compound; space group; system; theory; remark; transition level above valence band (+1/0) [eV]
Na3Ag3W2O6F6; R-3, No. 148; Re-on-W substitution (ReW); ML-r²SCAN with HSE06 band edges; further charges may be stable; 2.1
sodium monophosphide; P2_12_12_1, No. 19; Cu-on-P substitution (CuP); ML-HSE06; further charges may be stable; 0.2
ZrSnO4; Pc, No. 7; O self-interstitial (O(i)); ML-DD-RSH-CAM; further charges may be stable; 2.0
BaBi2B4O10; P2_1/c, No. 14; Cl-on-O substitution (ClO); ML-DD-RSH-CAM; further charges may be stable; 4.5
hafnium oxide; P2_1/c, No. 14; Nb-on-Hf substitution (NbHf); ML-r²SCAN; further charges may be stable; 3.6
strontium metaborate; Cc, No. 9; B-on-Sr antisite (BSr); ML-HSE06; further charges may be stable; 4.1
YCuO2; P6_3/mmc, No. 194; O vacancy (VO); ML-r²SCAN with HSE06 band edges; further charges may be stable; 1.3
strontium sulfide; Fm-3m, No. 225; S vacancy (VS); ML-r²SCAN with HSE06 band edges; further charges may be stable; 2.9
lanthanum yttrium oxide; P3m1, No. 156; O self-interstitial (O(i)); ML-r²SCAN with HSE06 band edges; further charges may be stable; 0.7
ScPSe3S; P-1, No. 2; S vacancy (VS); ML-HSE06; further charges may be stable; 0.6
trigonal potassium hexafluorogermanate; -; P-on-Ge substitution (PGe); ML-r²SCAN with HSE06 band edges; further charges may be stable; 6.5
zinc telluride; R-3m, No. 166; Zn self-interstitial (Zn(i)); ML-HSE06; further charges may be stable; 1.0
LaBiCu2O2Se2; P4mm, No. 99; I-on-O substitution (IO); ML-HSE06; further charges may be stable; 1.1
Cu2ZnGeTe3S; Cm, No. 8; Dy-on-Zn substitution (DyZn); ML-HSE06; "further charges may be stable; 4f levels left out"; 0.5
Li2HgSnTe4; I-42m, No. 121; La-on-Hg substitution (LaHg); ML-HSE06; further charges may be stable; 1.2
SiTeS; Cmmm, No. 65; I-on-Te substitution (ITe); ML-DD-RSH-CAM; further charges may be stable; 1.7
CaO2; C2/c; Cl on O's site; ML-r²SCAN with HSE06 band edges; further charges may be stable; 1.5
PbRbF5; C2/c, No. 15; F vacancy (VF); ML-HSE06; further charges may be stable; 3.7
MgZn3Se4; I-42m; Ce on Zn's site; ML-r²SCAN with HSE06 band edges; further charges may be stable; 2.6
RbCdInP2; C2/m, No. 12; Rb self-interstitial (Rb(i)); ML-HSE06; further charges may be stable; 1.2
Sr2SiS4; Pnma, No. 62; S-on-Si antisite (SSi); ML-DD-RSH-CAM; further charges may be stable; 1.8
Sc2SnSe5; Cm; Na on Sc's site; ML-r²SCAN with HSE06 band edges; further charges may be stable; 0.1
Ca2Al2Hf2O9; Pbcn; Nb on Hf's site; ML-r²SCAN with HSE06 band edges; further charges may be stable; 4.2
barium arsenate; R-3m, No. 166; K-on-Ba substitution (KBa); ML-HSE06; further charges may be stable; 0.3
Be3VS4; P-43m, No. 215; H at an interstitial site (H(i)); ML-r²SCAN with HSE06 band edges; further charges may be stable; 1.0
SrCaZnP2; Cmc21; O on P's site; ML-HSE06; further charges may be stable; 1.0
sulvanite-type copper vanadium selenide; -; H at an interstitial site (H(i)); ML-r²SCAN with HSE06 band edges; further charges may be stable; 0.6
Cu2HgGeSeS3; Cm, No. 8; La-on-Hg substitution (LaHg); ML-HSE06; further charges may be stable; 0.9
LaBi3Se6; P21/m; Pb on Bi's site; ML-HSE06; further charges may be stable; 0.2
LiSb(BO3)2; P2_1/c, No. 14; O self-interstitial (O(i)); ML-HSE06; further charges may be stable; 1.5
Cd2Si2AsP3; C2, No. 5; In-on-Cd substitution (InCd); ML-HSE06; further charges may be stable; 1.9
Zn4TiGe2SiN8; P2, No. 3; N vacancy (VN); ML-DD-RSH-CAM; further charges may be stable; 3.1